Surrogate-model predictions for materials that may not exist (not simulated directly)

[ML-r²SCAN+rVV10] a-SnO2–WO3–Al2O3 (51.6 mol% SnO2, 43.2 mol% WO3, 5.3 mol% Al2O3) (remark: a learned potential made the glass): mass density ρ_m = 6.0 g/cc
[ML-r2SCAN meta-GGA] La4ThZr2O12 (C2/m), (11-2) surface: E_vac − E_VBM = 5.6 eV
[ML-r2SCAN meta-GGA] tetragonal Al3FeCr2 (P4/mmm, No. 123), one iron and one chromium atom with their lattice sites swapped, charge: 0: swap energy ΔE_swap for two nearby atoms = 0.1 eV
[ML-r²SCAN+rVV10] hexagonal cadmium sulfide (11-20) on Zr5Te4(100), coincidence cell 3 (remark: this method failed a lab check): work of separation W_sep = 0.6 J/m2
[ML-r²SCAN+rVV10 with HSE06 band edges] rhombohedral Ga4CdSb4Se (R3m, No. 160), C_Sb (remark: further charges may be stable): acceptor ionization energy (0/1-) = 0.0 eV
[ML-r2SCAN meta-GGA] hexagonal RuSi (P-6m2, No. 187), one silicon and one ruthenium atom with their lattice sites swapped, charge: 0: swap energy ΔE_swap for two nearby atoms = 3.4 eV
[ML-HSE06+SOC] In0.75Al0.1875Ga0.0625As/Al0.5Ga0.5As0.25Sb0.75, (001) orientation, at the in-plane lattice constant of GaSb (remark: this method failed a lab check): E_c(second layer) - E_c(first layer) = 0.9 eV
[ML-HSE06+SOC] aluminum phosphide/InxGa1−xP (x = 0.125), (001) orientation, at the in-plane lattice constant of GaP (remark: this method failed a lab check): E_v(first layer) - E_v(second layer) = -0.7 eV
[ML-r²SCAN with HSE06's shift] a-Ta2O5–HfO2 (58.7 mol% Ta2O5, 41.3 mol% HfO2) (remark: a learned potential made the glass; this method failed a lab check): estimated band gap energy by the Tauc method = 4.7 eV
[ML-r2SCAN meta-GGA] triclinic In19Bi12AgO48 (P1, No. 1) (remark: without LO-TO splitting): highest-frequency Γ mode without LO–TO splitting = 647 1/cm
[ML-r2SCAN meta-GGA] orthorhombic ordered Ti1.5Hf0.5Mn (Cmmm, No. 65): ω_p = 3.4 eV
[ML-r²SCAN+rVV10] Cmc21 Ca3Ti2O7(100) on Fd-3m Ge(110) (remark: this method failed a lab check): work of separation W_sep = 0.9 J/m2
[ML-r²SCAN+rVV10] NiAl(110) on PbWO4(001) (scheelite structure) (remark: this method failed a lab check): work of separation W_sep = 0.6 J/m2
[ML-r2SCAN meta-GGA] trigonal PdNiCuSe4 (P31m, No. 157): heat of formation = -0.3 eV atom⁻¹
[ML-r²SCAN+rVV10] tetragonal SbPaS4 (P4/mmm, No. 123): electron band mass = 2.0 mₑ
[ML-r²SCAN, without spin-orbit coupling, over all directions] monoclinic Sn3Ga3Ca2O12F (P21/m, No. 11): electron band mass = 0.4 mₑ
[ML-HSE06+SOC] InxAl1−xP (x = 0.625)/gallium arsenide, (110) orientation, at the in-plane lattice constant of InP (remark: this method failed a lab check): E_c(second layer) - E_c(first layer) = -0.6 eV
[ML-r²SCAN+rVV10] P-6m2 InSe(0001) on F-43m ZnS(110) (remark: this method failed a lab check): work of separation W_sep = 0.2 J/m2
[ML-r²SCAN+rVV10] monoclinic Zn2Sr3Se5 (C2/m, No. 12), V_Se (q = 0), Se-rich conditions: E_form = 3.3 eV
[ML-HSE06+SOC] In0.6875Ga0.3125As0.625P0.375/In0.4375Al0.4375Ga0.125As on InP(001) (remark: this method failed a lab check): E_c(second layer) - E_c(first layer) = 0.4 eV
[ML-r2SCAN meta-GGA] monoclinic C12H14BrNO2 (P21, No. 4): r2SCAN-calculated ε_inf = 2.8
[ML-r2SCAN meta-GGA] orthorhombic RhGdSe3 (Pnma, No. 62): r2SCAN-calculated ε_inf = 16
[ML-HSE06 hybrid DFT] SrC2 (I4/mmm), P on C's site (remark: further charges may be stable): charge-state transition level (1+/0) referenced to the VBM = 2.6 eV
[ML-r²SCAN, quasi-harmonic to first order] monoclinic Mo5Ni3MgAs6 (C2/m, No. 12): direction-averaged linear expansion coefficient α_L(300 K) computed with the r2SCAN functional = 10 10⁻⁶/K
[ML-r²SCAN+rVV10] Hf-terminated aluminium diboride-structured hafnium diboride (0001)/thallium(0001) interface (remark: this method failed a lab check): work of separation W_sep = 2.3 J/m2
[ML-r2SCAN meta-GGA] orthorhombic RhIrS3 (Pbcn, No. 60): ε_s = 18
[ML-r2SCAN meta-GGA] cubic Au2Pt2FeGa (Pm-3m, No. 221): intrinsic resistivity at 300 K = 26 micro-ohm cm
[ML-r²SCAN+rVV10] a-Si0.62Hf0.38O1.13N0.58 (remark: a learned potential made the glass): mass density ρ_m = 5.4 g/cc
[ML-HSE06+SOC] In0.25Al0.625Ga0.125As/In0.125Al0.5625Ga0.3125As0.375Sb0.625, (001) orientation, at the in-plane lattice constant of InP (remark: this method failed a lab check): E_v(first layer) - E_v(second layer) = -0.6 eV
[ML-r²SCAN+rVV10] C40-structured tantalum disilicide (11−21)/titanium aluminide (101) interface (remark: this method failed a lab check): work of separation W_sep = 3.6 J/m2
[ML-r²SCAN+rVV10] a-HfO2–ZrO2–Nb2O5–La2O3 (47 mol% HfO2, 32.5 mol% ZrO2, 11.4 mol% Nb2O5, 9 mol% La2O3) (remark: a learned potential made the glass): mass density ρ_m = 6.9 g/cc
[ML-HSE06 hybrid DFT] tetragonal Li2B4O7(112) surface (I41cd, No. 110), from the bulk band edges: E_vac − E_VBM = 8.3 eV